Rough figures, taken from calculations and perturbed at random

| Formula | System | Functional | Remark | Result |
|---|---|---|---|---|
| monoclinic HfO2 | single In atom replacing Hf as a nearest neighbour of substitutional Ti on the Hf site | approximate HSE06 | the host may rearrange around In_Hf–Ti_Hf(+1) | ε(+1/0) − E_V 0.02 eV |
| α-GaN | Al occupying one Ga site as a nearest neighbour of one F atom in place of a host N atom | approximate HSE06 | - | binding energy with pair and constituents neutral -0.23 eV |
| 3C-SiC | C on Si's site next to a vacancy of Si | approximate HSE06 | C_Si–v_Si can rearrange into a lower defect; v_Si can rearrange into a lower defect | Fermi-level-dependent binding energy at the conduction band's bottom 0.4 eV |
| beta-Ga2O3 | N_O-S_O pair | approximate HSE06 | N_O–S_O(+5) may not be converged; the host may rearrange around N_O–S_O(+5) | +5/+3 level, VBM-referenced 0.51 eV |